At the ML-r²SCAN+rVV10 shifted to the HSE06 gap level, Sr4Cd2Sb3I3 [R-3m] shows a predicted onset energy in excess of the band gap Eg of 0.301 eV.
At the ML-r²SCAN+rVV10 shifted to the HSE06 gap level, Rb₂CuI₅ [I4mm] shows a predicted onset energy in excess of the band gap Eg of 0.027 eV.